Properties predicted by machine learning (not first-principles results).

ML-r2SCAN meta-GGA predicts that VAu5Sb [P4/mmm] has an estimated E_gap of 0.00 eV.

ML-r²SCAN+rVV10 with HSE06 band edges predicts that the interface between Ta(110) and Sb₂O₃(100) has an electron Schottky barrier of 1.08 eV.

ML-r2SCAN meta-GGA gives cubic FeSi₂As₂Os [P2₁3] an average linear thermal expansivity at T = 300 K of 6.7 ppm/K.

ML-r2SCAN meta-GGA gives orthorhombic Zr₁₂Hf₁₂Si₇B [Pmmm] a plasma energy of 2.60 eV.

ML-BEEF-vdW gives cubic Sc₅Gd₃O₁₂ [Ia-3d] a formation energy per atom of -3.62 eV atom⁻¹.

ML-r2SCAN meta-GGA predicts that cubic Zn₄Mg₉Sr₃O₄ [Pm-3m] has a compression modulus of 62 GPa.

ML-r²SCAN+rVV10 predicts that monoclinic TlCs₂Br₃ [C2/m] has an estimated E_gap of 4.04 eV.

ML-r²SCAN with HSE06's shift predicts that amorphous La67Bi33 oxide (remark: a learned potential made the glass; this method failed a lab check) has an estimated Tauc bandgap Eg of 3.40 eV.

ML-HSE06 hybrid DFT predicts that Ag18RhTa6Se5O18 [P1] has an estimated E_gap of 0.76 eV.

ML-r2SCAN meta-GGA predicts that tetragonal Pt₁₆Ag₃CuMg₂₀ [P-4m2] has a plasma energy of 5.55 eV.

ML-r2SCAN meta-GGA gives the (100) surface of Y2Cd2Ag2SnS8 [P-1] (from the bulk band edges) a VBM depth below vacuum of 5.78 eV.

ML-r²SCAN with HSE06 band edges predicts that a B monovacancy in triclinic Pb₂B₂O₅ [P1] (at the chemical potential limit most favorable to the defect) (remark: further charges may be stable) has a defect formation energy at mid-gap of 2.07 eV.

ML-r2SCAN meta-GGA predicts that In3SbS4 [Pmm2] has an estimated E_gap of 0.63 eV.

ML-r²SCAN+rVV10 with HSE06 band edges gives Pmn21 AgCd2GaS4(010) on Pnma Sb2Se3(100) a ΔEv (film relative to the substrate) of -0.47 eV.

ML-r²SCAN+rVV10 on a learned potential's paths gives Ag vacancy migration in orthorhombic AgTbBaS₃ [Cmcm] (ion charge: 1, path: the easiest) an activation barrier for hopping of 1.61 eV.

ML-r2SCAN meta-GGA predicts that orthorhombic Pb₄AlRb₃(111) [Pmmn] (from the bulk band edges) has a VBM depth below vacuum of 2.77 eV.